Approximate values from a learned model for real and hypothetical materials (not simulated directly)

trigonal SrAg2MgV2O8 (space group P-3, #147), v_O center
functional: ML-HSE06
remark: further charges may be stable
transition level above valence band (0/-1): 3.41 eV